ML estimates for known or invented materials (not first-principles results).

When MnK2S2(010) surface in Ibam, #72 is calculated with ML-r²SCAN+rVV10, the predicted gap at face is 2.59 eV.
We ran ML-r²SCAN+U on the (011) surface of MgAcCrO4 in Imma and found that its predicted gap at face is 1.88 eV.
When LiK2SbBr6(10-10) surface in R-3, #148 is calculated with ML-r²SCAN+rVV10, the predicted gap at face is 2.85 eV.
When a (010)-oriented surface of barium selenate (BaSeO4) in P21/c, #14 is calculated with ML-r2SCAN meta-GGA, the predicted gap at face is 4.63 eV.
We ran ML-r2SCAN meta-GGA on the (100) surface of ZrTeSe5 in C2/c and found that its predicted gap at face is 0.33 eV.
We ran ML-r2SCAN meta-GGA on OsK2F6(0001) surface in P-3m1, #164 and found that its predicted gap at face is 0.69 eV.
When LaSeI(111) surface in P4/nmm, #129 is calculated with ML-r2SCAN meta-GGA, the predicted gap at face is 2.38 eV.
We ran ML-r2SCAN meta-GGA on SnSe2O4(010) surface in Pmna, #53 and found that its predicted gap at face is 2.40 eV.
When the (100) surface of Na2Pd(BrO3)4 in P21/c is calculated with ML-r2SCAN meta-GGA, the predicted gap at face is 2.15 eV.
When Ge2SeTe(101) surface in P21/m, #11 is calculated with ML-r²SCAN+rVV10, the predicted gap at face is 0.48 eV.
We ran ML-r2SCAN meta-GGA on α-cuprous tetrachloroaluminate(116) surface and found that its predicted gap at face is 2.82 eV.
When In2Ba6O9(110) surface in I4/m, #87 is calculated with ML-r2SCAN meta-GGA, the predicted gap at face is 2.24 eV.
We ran ML-r²SCAN+rVV10 on CeRbSe2(10-14) surface in R-3m, #166 and found that its predicted gap at face is 0.89 eV.
When a (10-10)-oriented surface of silicon mononitride (SiN) in P63mc, #186 is calculated with ML-r2SCAN meta-GGA, the predicted gap at face is 1.19 eV.
We ran ML-r2SCAN meta-GGA on BiNaSe2(10-11) surface in R-3m, #166 and found that its predicted gap at face is 1.35 eV.
We ran ML-r2SCAN meta-GGA on MgCa3Ge2(021) surface in Ibam, #72 and found that its predicted gap at face is 0.46 eV.